# Neural-network predictions for known or invented materials (not first-principles results)

I41/amd Sn(110) on Pmmn Ag3Sn(100) by ML-r2SCAN+rVV10 (remark: this method failed a lab check) => ideal work of separation 1.31 J m⁻²
tetragonal Zr<sub>3</sub>GeO<sub>8</sub>(001) covered by rutile IrO<sub>2</sub>(110) by ML-r2SCAN+rVV10 (remark: this method failed a lab check) => ideal work of separation 1.84 J m⁻²
P63/mmc Na3As(0001) on Fm-3m Cu(100), fit 2 by ML-r2SCAN+rVV10 (remark: this method failed a lab check) => ideal work of separation 1.13 J m⁻²
monoclinic HfO<sub>2</sub>(11-1) covered by tetragonal FePt(001) by ML-r2SCAN+rVV10 (remark: this method failed a lab check) => ideal work of separation 1.69 J m⁻²
rhombohedral Bi<sub>3</sub>Se<sub>4</sub>(0001) covered by tetragonal TiAl<sub>3</sub>(112) by ML-r2SCAN+rVV10 (remark: this method failed a lab check) => ideal work of separation 1.46 J m⁻²
hexagonal La(0001) covered by cubic LuMg(100) by ML-r2SCAN+rVV10 (remark: this method failed a lab check) => ideal work of separation 1.87 J m⁻²
Fdd2 Sr3P4(110) on I4/mmm Ba2SnO4(001) by ML-r2SCAN+rVV10 (remark: this method failed a lab check) => ideal work of separation 0.56 J m⁻²
rhombohedral RbHoO<sub>2</sub>(10-14) covered by cubic GeTe(111) by ML-r2SCAN+rVV10 (remark: this method failed a lab check) => ideal work of separation 0.69 J m⁻²